A fitted model's guesses for possibly hypothetical materials (not simulated directly):

Q: What does ML-DFT (r2SCAN) give for a (100)-oriented surface of Ba$_2$ZnAs$_2$ (space group Ibam, #72)?
A: The E$_{vac}$ − E$_{VBM}$ is 2.7 eV.

Q: What does ML-DFT (r2SCAN) give for a (100)-oriented surface of Ba$_6$GeO$_8$ (space group Fm$\bar{3}$m, #225)?
A: The E$_{vac}$ − E$_{VBM}$ is 3.3 eV.

Q: What does ML-DFT (r2SCAN) give for the (010) surface of SrTaO2N (space group Ama2)?
A: The E$_{vac}$ − E$_{VBM}$ is 5.2 eV.

Q: What does ML-DFT (r2SCAN) give for a (121)-oriented surface of TaPO$_3$ (space group Pnma, #62)?
A: The E$_{vac}$ − E$_{VBM}$ is 4.9 eV.

Task: estimate the ML-r²SCAN+rVV10 result for the (101) surface of Ga3Te2Se (space group C2/m).
Answer: E$_{vac}$ − E$_{VBM}$ 5.3 eV

Task: estimate the ML-DFT (r2SCAN) result for a (10$\bar{1}$1)-oriented surface of barium zirconium borate (space group R$\bar{3}$, #148).
Answer: E$_{vac}$ − E$_{VBM}$ 6.3 eV

Q: What does ML-DFT (r2SCAN) give for a (111)-oriented surface of MgCoO$_2$ (space group Pm$\bar{3}$m, #221)?
A: The E$_{vac}$ − E$_{VBM}$ is 4.1 eV.

Q: What does ML-DFT (r2SCAN) give for a (010)-oriented surface of RhTa$_7$Nb$_7$ReO$_{40}$ (space group Cm, #8)?
A: The E$_{vac}$ − E$_{VBM}$ is 7.2 eV.

Q: What does ML-DFT (r2SCAN) give for a (112)-oriented surface of lanthanum(III) phosphate (space group Cmcm, #63)?
A: The E$_{vac}$ − E$_{VBM}$ is 7.0 eV.

Q: What does ML-r²SCAN+rVV10 give for the (01-12) surface of BiAlF6 (space group R-3)?
A: The E$_{vac}$ − E$_{VBM}$ is 8.9 eV.

Task: estimate the ML-DFT (r2SCAN) result for the (0001) surface of BiSnTe3 (space group P-31m).
Answer: E$_{vac}$ − E$_{VBM}$ 5.3 eV

Task: estimate the ML-r²SCAN+rVV10 result for the (10-2) surface of As4S4 (space group P21/c).
Answer: E$_{vac}$ − E$_{VBM}$ 5.8 eV

Task: estimate the ML-r²SCAN+rVV10 result for a (111)-oriented surface of NiScAlS$_4$ (space group Cm, #8).
Answer: E$_{vac}$ − E$_{VBM}$ 5.8 eV

Task: estimate the ML-DFT (r2SCAN) result for a (001)-oriented surface of Ti$_2$Cd$_3$Cu$_3$O$_{10}$ (space group Pmma, #51).
Answer: E$_{vac}$ − E$_{VBM}$ 5.1 eV

Task: estimate the ML-DFT (r2SCAN) result for the (100) surface of Gd3Al5O12 (space group Ia-3d).
Answer: E$_{vac}$ − E$_{VBM}$ 5.9 eV

Q: What does ML-r²SCAN+rVV10 give for a (0001)-oriented surface of RbCu$_3$O$_2$ (space group P$\bar{3}$m1, #164)?
A: The E$_{vac}$ − E$_{VBM}$ is 2.4 eV.